## Re(0001)/LaGaO3(010) interface
ML-r2SCAN+rVV10 with HSE06 band edges results
n-SBH: 2.51 eV

## Pb(001)/LaInO3(001) interface
ML-r2SCAN+rVV10 with HSE06 band edges results
n-SBH: 1.46 eV

## Ni(111) on NaF(110) (rock salt structure)
ML-r2SCAN+rVV10 with HSE06 band edges results
n-SBH: 3.43 eV

## Rh(001)/Li2O(111) interface
ML-r2SCAN+rVV10 with HSE06 band edges results
n-SBH: 4.39 eV